Within ML-r2SCAN, Ag$_4$Pt$_2$Zn$_3$ (space group C2/m) is found to have a mean atomic volume of 15.6 Å³/atom.

Mg10Sb2PdPt4 (space group Cmcm) was studied in ML-r2SCAN, where its mean atomic volume equals 19.3 Å³/atom.

Within ML-r2SCAN, Au$_2$Ba$_2$In (space group Cmmm) is found to have a mean atomic volume of 31.5 Å³/atom.

Within ML-r2SCAN, Ca2Au4Al5 (space group Fmmm) is found to have a mean atomic volume of 20.0 Å³/atom.

Within ML-r2SCAN+rVV10, BrCO (space group P2$_1$/c) is found to have a mean atomic volume of 18.5 Å³/atom.

MgPdSn$_3$ (space group C2/m) was studied in ML-r2SCAN, where its mean atomic volume equals 23.6 Å³/atom.

Within ML-r2SCAN, AgCa$_2$Ga$_4$V$_3$ (space group P$\bar{1}$) is found to have a mean atomic volume of 19.4 Å³/atom.

Within ML-r2SCAN+rVV10, HfTeSe (space group P3m1) is found to have a mean atomic volume of 28.2 Å³/atom.

Within ML-r2SCAN+rVV10, BeCd$_4$Te$_5$ (space group P3m1) is found to have a mean atomic volume of 32.1 Å³/atom.

ScAs3Si4 (space group Pmm2) was studied in ML-r2SCAN+rVV10, where its mean atomic volume equals 20.2 Å³/atom.

Within ML-r2SCAN, SrCoSi2 (space group Cc) is found to have a mean atomic volume of 18.2 Å³/atom.

AsGeLaNi$_2$ (space group P4/nmm) was studied in ML-r2SCAN, where its mean atomic volume equals 16.9 Å³/atom.

Ba$_3$IrK$_4$O$_9$Tl$_3$ (space group P$\bar{6}$m2) was studied in ML-r2SCAN, where its mean atomic volume equals 20.2 Å³/atom.

C$_{12}$Cs$_{12}$O$_4$ (space group P2$_1$) was studied in ML-r2SCAN+rVV10, where its mean atomic volume equals 26.5 Å³/atom.

Within ML-r2SCAN+U, NiO$_3$Pd (space group R$\bar{3}$) is found to have a mean atomic volume of 10.3 Å³/atom.

Within ML-PBEsol, BaYO(BO3) (space group Ama2) is found to have a mean atomic volume of 14.4 Å³/atom.